Properties predicted by machine learning for possibly hypothetical materials (not simulated directly)

We ran ML-r²SCAN+rVV10 with HSE06 band edges on tetragonal YSi2(001)/CaSb2O6(10-11) (remark: this method failed a lab check) and found that its Schottky barrier Φ_p is 4.40 eV. We ran ML-r²SCAN+rVV10 with HSE06 band edges on Ni3Sn4(001)/hexagonal Si3N4(10-10) (remark: this method failed a lab check) and found that its Schottky barrier Φ_p is 1.87 eV. When P63/mmc Zr(0001) on P4/nmm LiOH(001) is calculated with ML-r²SCAN+rVV10 with HSE06 band edges (remark: this method failed a lab check), the Schottky barrier Φ_p is 5.09 eV. When HfIr3(111)/KAuO2(011) is calculated with ML-r²SCAN+rVV10 with HSE06 band edges (remark: this method failed a lab check), the Schottky barrier Φ_p is 2.03 eV. We ran ML-r²SCAN+rVV10 with HSE06 band edges on P63/mmc AuSn(10-10) on Fm-3m SrO(100) (remark: this method failed a lab check) and found that its Schottky barrier Φ_p is 2.73 eV. When Ti2AlN(0001)/ZnV2O6(10-1) is calculated with ML-r²SCAN+rVV10 with HSE06 band edges (remark: this method failed a lab check), the Schottky barrier Φ_p is 3.13 eV. When FeAl3Si2(001)/Cu2S(101) is calculated with ML-r²SCAN+rVV10 with HSE06 band edges (remark: this method failed a lab check), the Schottky barrier Φ_p is 0.89 eV. We ran ML-r²SCAN+rVV10 with HSE06 band edges on WC(10-11)/MgO(100) (remark: this method failed a lab check) and found that its Schottky barrier Φ_p is 4.29 eV.